Surrogate-model predictions

compound  symmetry  system  functional  remark  result
HfO2  Pca21  C occupying one Hf site as a nearest neighbour of one H atom in an interstitial position  ML-HSE06  -  binding energy (positive if they attract) (C_Hf(-2) + H_i(-1) → C_Hf–H_i(-3)) 1.9 eV
wurtzite GaN  P63mc  1NN complex of an extra Ga atom between lattice sites with the Na_i defect  ML-estimated HSE06  shallow levels aren't counted  +4/+2 level relative to the VBM 1.55 eV
α-Al2O3  -  Al_O substitution paired with Ba at an Al site  ML-estimated HSE06  -  binding energy with pair and constituents neutral 5.32 eV
m-ZrO2  -  complex of Zr at an interstitial site and the H_i defect at nearest-neighbour separation  ML-estimated HSE06  -  charge-neutral pair binding energy 2.61 eV